Estimates, from a fitted model

Columns: ML-estimated bandgap [electron volts]; ML-estimated thermal conductivity [W/(m K)]; ML-estimated Debye temperature θ_D [K]; ML-estimated shear modulus [GPa]; ML-estimated linear thermal expansion coefficient [10⁻⁶ K⁻¹]
Li0.96Zn0.04Ge1.95Ga0.05N3 | 3.80, 18.2, 630, 89, 6.4
CaMgF4 | 11.36, 5.00, 480, 35.6, 13.1
Eu2GeP6Pb3S16 | 1.99, 0.82, 210, 15.8, 14.2
Ca0.2Sr1.8MgB2O6 | 7.09, 2.81, 500, 54, 11.7
NaY0.9Tm0.1Te4O10 | 3.87, 1.10, 270, 23.5, 17.3
Li2PSe2O8 | 5.30, 1.67, 360, 23.1, 24.5
K2Na3V3O10 | 3.24, 1.88, 350, 18.8, 22.7
LaSbS2Te | 0.96, 0.94, 210, 21.0, 14.4
SbCO3BrNF6 | 3.29, 0.97, 170, 6.0, 30.2
Rb2.96Cs0.04Sb2Br9 | 2.46, 0.358, 140, 7.1, 34.3
Hg0.81Cd0.19Te | 0.12, 0.94, 140, 14.5, 4.8
GeS0.2Se0.8 | 1.25, 1.37, 230, 20.4, 14.3
Li0.91Na0.09MgN (Fm-3m, #225) | 3.23, 5.9, 780, 76, 14.6
LaZnB3O7 | 6.09, 3.48, 570, 67, 8.2
Al0.71Sb1.29Te3 | 0.56, 0.73, 170, 15.8, 17.8
CsBa2Ta3O10 | 3.62, 1.71, 340, 58, 11.0
Cd0.09Mg0.91S | 4.52, 2.94, 480, 46.1, 15.5
KYSiSe4 | 2.72, 1.16, 200, 13.4, 18.8
Aea2 La4GaSbS9 | 2.35, 0.81, 270, 26.3, 12.1
Ce3Ag0.81Sn0.5V0.5S7 | 1.51, 0.92, 260, 28.4, 11.5
Cd3KSn2O6 | 2.46, 1.68, 270, 27.8, 13.5
NaLu7S10.78Te0.22 | 2.52, 2.00, 250, 29.8, 9.4
BaSiAg2S4 | 2.40, 0.54, 220, 18.7, 13.7
Al0.05Sn0.95S2 | 2.13, 3.41, 230, 21.0, 10.8
AlAs0.996N0.004 | 2.14, 59, 390, 42.8, 4.2
GaTa0.96Nb0.04O4 | 4.52, 3.71, 500, 94, 5.3
Gd2HgSe4 | 1.42, 1.05, 170, 20.4, 8.6
LaTe2Au | 0.89, 0.90, 180, 23.2, 14.2
Ba2SmInSe2.5S2.5 | 2.54, 0.80, 220, 23.8, 12.2
KIn5Cd4Se12 | 1.70, 1.23, 170, 13.1, 10.8
Ag7B3As3Se13 | 1.58, 0.430, 160, 12.2, 13.7
CsAlTe2 | 2.76, 1.03, 110, 6.2, 28.4